# Approximate values from a learned model

## Ba4In6O13 (Iba2), H interstitial
an ML model of the study of a defect (r²SCAN, against HSE06's band edges, with one trapped carrier's self-interaction removed) results
remark: further charges may be stable
ΔEf of the defect at midgap under optimal growth conditions for its formation: -0.01 eV